Machine-learning estimates (not simulated directly)

[ML-r²SCAN] CoAu2Te5 [P-3m1], (10-11) surface: surface energy per unit area = 0.31 J/m2
[ML-HSE] (10-10)-oriented K₃Sb₃O₆(BO₃)₂ surface [P-62m], from the bulk band edges: E_vac − E_VBM = 8.04 eV
[ML-r²SCAN+rVV10] AlP(110) [F-43m] with a ThNiSn(110) [F-43m] overlayer (remark: this method failed a lab check): work of separation = 1.74 J/m2
[ML-r²SCAN] LiCaBSe₂O [Pnnm], 300 K: κ_L (isotopically pure) = 2.02 W/mK
[ML-PBEsol+U] Mg4RuO6 [R-3c] (remark: without LO-TO splitting): top zone-centre optical mode = 682 cm-1
[ML-r²SCAN+rVV10] V(110) deposited on MgAl₂O₄(001) (spinel type) (remark: this method failed a lab check): work of separation = 1.23 J/m2
[ML-BEEF-vdW, on RPBE's structures] (111)-oriented W₉C surface [C2/m]: Cl adsorption energy (BEEF-vdW) = -2.02 eV
[ML-r²SCAN] YSrGe₃ [Cmmm]: plasma energy = 3.00 eV
[ML-r²SCAN] amorphous Si72Mg21La7 oxide (remark: a learned potential made the glass): static relative permittivity = 6.28
[ML-r²SCAN+rVV10] NbRu(101) [P4/mmm] with an In₂S₃(001) [I4₁/amd] overlayer (remark: this method failed a lab check): work of separation = 2.49 J/m2
[ML-HSE] Si₃SnGe₂Te₉ [P1]: estimated bandgap energy = 1.30 eV
[ML-r²SCAN+rVV10] amorphous Ti59Hf26Nb15 oxide (remark: a learned potential made the glass): energy of formation from the elements = -3.34 eV/atom
[ML-r²SCAN] crystalline PtC electrode on Al₂O₃, interfacial oxygen 7 nm⁻² (remark: a learned potential made the glass): work of separation with slabs frozen at the interface geometry = 1.97 J/m2
[ML-r²SCAN] Na₃Cu₃P₂ [R-3m]: effective mass of holes = 0.52 mₑ
[ML-r²SCAN+rVV10 with HSE06 band edges] MoO₂(010) [P2₁/c]/Bi₂Se₃O₁₀(110) [C2/c] stack (remark: this method failed a lab check): Φ_Bn = 1.80 eV
[ML-HSE] YPdBi [F-43m], Co on Bi's site (remark: further charges may be stable): (0/−) defect level above the top of the valence band = 0.00 eV
[an ML model of a dielectric-dependent hybrid + spin-orbit coupling] β-Al₀.₂₅In₀.₅Ga₁.₂₅O₃/β-Ga₂O₃ interface (substrate: β-Al₀.₅In₀.₂₅Ga₁.₂₅O₃(001)) (remark: this method failed a lab check): conduction band step from β-Al₀.₂₅In₀.₅Ga₁.₂₅O₃ to β-Ga₂O₃ = 0.15 eV
[ML-r²SCAN] c-BN(110) contacted by TiSi₂: energy per unit interface area = 3.24 J/m2
[ML-r²SCAN] TiB2 on AlN(000-1): energy per unit interface area = 2.42 J/m2
[ML-r²SCAN+rVV10] ML ZrS₂/AuAl₂(111): unrelaxed interfacial cleavage energy = 1.03 J/m2
[ML-r²SCAN+rVV10] Tl₂Se (thallium(I) selenide) [P6₃/mmc]: bulk modulus B_0 = 22.2 GPa
[ML-r²SCAN+rVV10] Pt₃Sc₄GeO₁₄ [R-3m]: G-modulus = 122 GPa
[ML-r²SCAN+rVV10] Cs₂TeCl₆(111) [Fm-3m] with an Ag₂O₃(010) [Fdd2] overlayer (remark: this method failed a lab check): work of separation = 0.62 J/m2
[an ML model of a dielectric-dependent hybrid + spin-orbit coupling] β-Al0.25In0.25Ga1.5O3/β-Al1.5In0.25Ga0.25O3 on β-Al0.5In0.25Ga1.25O3(010) (remark: this method failed a lab check): conduction band step from β-Al₀.₂₅In₀.₂₅Ga₁.₅O₃ to β-Al₁.₅In₀.₂₅Ga₀.₂₅O₃ = 0.96 eV
[ML-r²SCAN+U] MnPtSeO₆ [P-31c], 300 K: κ_L (isotopically pure) = 14.4 W/mK
[ML-r²SCAN] 4H-SiC(0001) contacted by CuAl: energy per unit interface area = 1.99 J/m2
[ML-r²SCAN with HSE06 band edges] ordered Ga₁.₅Al₀.₅O₃ [P-1], Cl at the O position, under the most favorable growth conditions for the defect (remark: further charges may be stable): E_form (E_F at midgap) = 0.81 eV
[ML-HSE] amorphous S₀.₇₄Ge₀.₂₆ (remark: a learned potential made the glass): estimated bandgap without tail states = 3.18 eV
[ML-r²SCAN+rVV10] AgLiZn₂O₃ [P1]: estimated bandgap energy = 0.62 eV
[ML-r²SCAN+rVV10] Cs₂HfI₄Br₂ [C2/m]: ΔE_f = -1.61 eV/atom
[ML-r²SCAN] La₂Rh₅Ga₄ [Fmmm]: plasma energy = 3.21 eV
[ML-r²SCAN+rVV10] Sc4SnN3 [P63/mmc], (10-12) surface: work function Φ = 3.19 eV